Surrogate-model predictions

Within ML-estimated r2SCAN+rVV10, NaO(101̄0) (P6̄2m) covered by NiB(010) (Cmcm) (remark: this method failed a lab check: work of separation) is found to have a work of separation W_sep of 1.27 J/m^2. CuAlS₂(101) (I4̄2d) covered by LaH₂(110) (Fm3̄m) was studied in ML-estimated r2SCAN+rVV10 (remark: this method failed a lab check: work of separation), where its work of separation W_sep equals 1.26 J/m^2. Within ML-estimated r2SCAN+rVV10, TiW(100) (Fd3̄m) [bcc (100)] covered by TbZn(100) (Pm3̄m) is found to have a work of separation W_sep of 3.26 J/m^2. Within ML-estimated r2SCAN+rVV10, P6222 NbGe2(10-10) on Pa-3 PdSb2(100) is found to have a work of separation W_sep of 1.85 J/m^2.